Approximate values from a learned model (not calculations)

[ML-r2SCAN] Cs3SnPb4 (10-14) (R3c, #161): E_vac − E_VBM = 2.38 eV
[ML-r2SCAN] Ca2PtIrO6 (C2/m, #12) (remark: without LO-TO splitting): highest Γ-point phonon frequency = 700 1/cm